Bi1 La1 O4 S1 [#12]
functional: ML-HSE06 hybrid DFT
estimated E_g: 2.86 eV

As24 Mg16 P8 Ru1 Sn15 [#115]
functional: ML-HSE06 hybrid DFT
estimated E_g: 0.84 eV

B1 Li1 P2 Rb2 [#12]
functional: ML-HSE06 hybrid DFT
estimated E_g: 2.59 eV

Ca3 Hf1 N6 Zr2 [#12]
functional: ML-HSE06 hybrid DFT
estimated E_g: 1.38 eV

Hf1 La1 Se3 [#12]
functional: ML-HSE06 hybrid DFT
estimated E_g: 0.00 eV

Bi1 Nb4 Se1 [#99]
functional: ML-HSE06 hybrid DFT
estimated E_g: 0.00 eV

C12H13NO3S [#4]
functional: ML-HSE06 hybrid DFT
estimated E_g: 4.67 eV

Mo2 Nb1 Rh1 Se8 [#25]
functional: ML-HSE06 hybrid DFT
estimated E_g: 0.10 eV

Fr2Rb5Sm3Pb4F24 [C2/m]
functional: ML-HSE06 hybrid DFT
remark: 4f levels left out
estimated E_g: 5.74 eV

Au2 Cr1 Fe1 Na1 O9 Pt1 [#74]
functional: ML-HSE06 hybrid DFT
estimated E_g: 0.64 eV

Fe1 Nb1 O6 Pb2 [#146]
functional: ML-HSE06 hybrid DFT
estimated E_g: 3.16 eV

C16H15N3O2 [#9]
functional: ML-HSE06 hybrid DFT
estimated E_g: 3.51 eV

Al1 Y5 Zn4 [#123]
functional: ML-HSE06 hybrid DFT
estimated E_g: 0.00 eV

As1 Be1 Rb1 [#200]
functional: ML-DD-RSH-CAM with spin-orbit coupling
estimated E_g: 2.32 eV

K6SrLaCuO6 [I41/acd]
functional: ML-DD-r2SCANH with spin-orbit coupling
estimated E_g: 4.21 eV

Au6 Ca1 P2 Sr3 Zn5 [#164]
functional: ML-HSE06 hybrid DFT
estimated E_g: 0.00 eV

Ba3Hf4Nb4O21 [P3c1]
functional: ML-HSE06 hybrid DFT
estimated E_g: 4.65 eV

F40 Fe1 In7 Mg8 [#5]
functional: ML-DD-r2SCANH with spin-orbit coupling
estimated E_g: 8.78 eV

ordered ReSe0.5S1.5 [#44]
functional: ML-HSE06 hybrid DFT
estimated E_g: 1.14 eV

Ga1 Ni1 Ti1 [#38]
functional: ML-HSE06 hybrid DFT
estimated E_g: 0.00 eV

Ba2LaGa11O20 [Cm]
functional: an ML model of an optimally tuned hybrid with spin-orbit coupling
estimated E_g: 5.78 eV

Al1 Ge2 Sb1 [#122]
functional: ML-HSE06 hybrid DFT
estimated E_g: 0.74 eV

Bi6 Ca1 S20 V4 [#2]
functional: ML-HSE06 hybrid DFT
estimated E_g: 1.70 eV

MgTiO3 [P21/c]
functional: ML-HSE06 hybrid DFT
estimated E_g: 5.06 eV

O19 Sb7 Sc1 [#188]
functional: ML-HSE06 hybrid DFT
estimated E_g: 3.00 eV

I8 Mn3 Rb2 [#12]
functional: ML-HSE06 hybrid DFT
estimated E_g: 3.99 eV

Ce1 Cs1 F6 K1 [#163]
functional: ML-HSE06 hybrid DFT
estimated E_g: 5.57 eV

Cd7 Ga8 P8 S8 Sn1 [#1]
functional: ML-HSE06 hybrid DFT
estimated E_g: 1.32 eV

Cl1 H13 N2 Ni18 O1 [#2]
functional: ML-HSE06 hybrid DFT
estimated E_g: 0.00 eV

wurtz-stannite Li2CdSnS4
functional: ML-HSE06 hybrid DFT
estimated E_g: 3.06 eV

Bi2HfF11 [Ibam]
functional: ML-HSE06 hybrid DFT
estimated E_g: 0.00 eV

Gd2 O8 V3 [#2]
functional: ML-HSE06 hybrid DFT
estimated E_g: 1.98 eV